According to ML-HSE06, CsNaZrCl6 [P-31c] has a predicted band gap of 5.28 eV.